ML-r²SCAN gives NbCo2Al in P4/mmm a spin polarization at the Fermi level of 76 %. ML-r²SCAN predicts that La4GaAl in C2/m has a cohesive energy E_c including the spin-orbit interaction of 3.97 eV per atom.